Read every value below as a machine-learned estimate of what the stated method would give, not as a calculation or measurement. Some random noise has been added.

For a system consisting of a single B interstitial attached to the PV complex in silicon, the ML-predicted HSE06 trap binding energy (last interstitial only, all species neutral, positive if trapped) is 6.75 eV.
When Be at a site normally held by Si sitting between the ScB2 (relaxed from COD 1510831) film and the Si(001) surface (remark: an idealized interface) is treated with ML-predicted r2SCAN, the segregation energy (energy change on moving the dopant from inside the semiconductor to its most stable interface site) is -1.7 eV.
The best-site segregation energy that ML-predicted r2SCAN assigns to the NbPt2/Si(111) interface with an extra O atom between lattice sites (remark: an idealized interface) is -0.4 eV.
The pair binding energy for Ni at a site normally held by Zr as a nearest neighbour of Al at a site normally held by Si in ZrSiO4 (I41/amd) (remark: all defects neutral), according to ML-predicted HSE06, is 0.4 eV.
Question: For one Ta atom in an interstitial position and the Al monovacancy on neighbouring sites in AlAs (F-43m), what is the defect binding energy (pair and separate parts all uncharged, positive means bound) in ML-predicted HSE06? Answer: 4.93 eV.
